Machine-learning estimates, not calculations

crystal	space group	system	functional	remark	result
monoclinic Ga2O3	-	boron on the gallium site paired with substitutional zirconium on the gallium sublattice	ML-estimated HSE06	-	Fermi-level-dependent binding energy at the conduction band's bottom 0.19 eV
Ge	-	vacancy-assisted W on Ge sites (with V_Ge) [+2], diamond-cubic	estimated r2SCAN	-	hopping barrier for long-range diffusion 1.72 eV
4H-SiC	P63mc	Sc substituting for Si with a single Bi atom replacing Si as its nearest neighbour	ML-HSE06	-	reaction energy gain for Bi_Si(-1) + Sc_Si(-1) → Bi_Si–Sc_Si(-2) -0.28 eV
Hf0.5Zr0.5O2 in hafnia's polar orthorhombic form, with Hf and Zr in alternate (001) planes	-	complex of a K_Hf substitution and silicon in place of one zirconium atom	surrogate HSE06	shallow levels aren't counted	0/-1 transition level relative to the CBM (downward) 4.43 eV